* glassy (Zr$_{0.75}$Si$_{0.25}$)O$_2$: ML-DFT-r2SCAN (remark: a learned potential made the glass) low-frequency dielectric constant 17